Compound, Space group, System, Functional, Remark, Transition level ε(-1/0) measured from the VBM [eV]
Ag2ZnSiTe2S2, C2, vacant Ag site (VAg), ML-r2SCAN with HSE06 band edges, further charges may be stable, 0.08
Ga4Sb3As, P-43m, substitutional O on the As site (OAs), ML-r2SCAN+rVV10 with HSE06 band edges, further charges may be stable, 0.28
Bi15V16SbO64, I-4m2, Mo on V's site, ML-r2SCAN with HSE06 band edges, further charges may be stable, 3.41
InAl7N8, Cm, substitutional Ni on the In site (NiIn), ML-HSE06, further charges may be stable, 2.28
LaCr3O6, C2/m, La antisite on the Cr site (LaCr), ML-r2SCAN with HSE06 band edges, further charges may be stable, 3.74
ZnSiP2, Pna21, vacant P site (VP), ML-r2SCAN with HSE06 band edges, further charges may be stable, 1.16
Ag3VSe3O, R3m, interstitial Se, ML-r2SCAN+rVV10 with HSE06 band edges, further charges may be stable, 0.89
SrNaTeF, P4/nmm, Na antisite on the Sr site (NaSr), ML-HSE06, further charges may be stable, 0.22
NaBrTeF, P21, vacant Te site (VTe), ML-HSE06, further charges may be stable, 1.12
AgCuMgSiSe4, I-4, Ag vacancy, ML-HSE06, further charges may be stable, 0.10
Mg2SnGeSb4, I-4, vacant Sb site (VSb), ML-DD-RSH-CAM, further charges may be stable, 0.49
Ba4Ca3In2C6O22, P1, O vacancy, ML-HSE06, further charges may be stable, 4.96
Ca2SiO4, P21/c, Li on Ca's site, ML-HSE06, further charges may be stable, 0.77
MgSi2O5, P-1, O self-interstitial (O_{i}), ML-HSE06, further charges may be stable, 2.92
AlF3, R-3c, substitutional Ti on the Al site (TiAl), ML-r2SCAN with HSE06 band edges, further charges may be stable, 8.49
chalcopyrite BeGeP2, -, substitutional Sb on the Ge site (SbGe), ML-HSE06, further charges may be stable, 1.80
CuInZrSe3, Cmcm, substitutional Nb on the Zr site (NbZr), ML-HSE06, further charges may be stable, 0.69
SnTe, Pnma, W on Sn's site, ML-DD-RSH-CAM, further charges may be stable, 0.40
CuIrS2, R-3m, S antisite on the Cu site (SCu), ML-DD-RSH-CAM, further charges may be stable, 1.13
TaO(AsO4), P4/n, N on O's site, ML-HSE06, further charges may be stable, 2.32
C12H12PdCl2N2O2, P-1, vacant H site (VH), ML-r2SCAN+rVV10 with HSE06 band edges, further charges may be stable, 2.52
Cd5(BO3)3F, Pnma, vacant F site (VF), ML-DD-RSH-CAM, further charges may be stable, 5.11
Ag2MgGeSe4, I-4, substitutional Ru on the Se site (RuSe), ML-r2SCAN with HSE06 band edges, further charges may be stable, 1.11
Ba3GaSb3, Pnma, Sb self-interstitial (Sb_{i}), ML-r2SCAN+rVV10 with HSE06 band edges, further charges may be stable, 0.40